ML estimates for possibly hypothetical materials.

ML-r2SCAN with HSE06 band edges predicts that WGe2 on GaN(000-1) (remark: this method failed a lab check) has an n-SBH of 0.54 eV.
ML-r2SCAN with HSE06 band edges predicts that In deposited on 3C-SiC(100) (remark: this method failed a lab check) has an n-SBH of 0.50 eV.
ML-r2SCAN with HSE06 band edges predicts that TaNi₂Ga deposited on Si(100), with segregated Ag (remark: this method failed a lab check) has an n-SBH of 0.46 eV.
ML-r2SCAN with HSE06 band edges predicts that NiAl deposited on β-Ga₂O₃(2̄01) (remark: this method failed a lab check) has an n-SBH of -0.23 eV.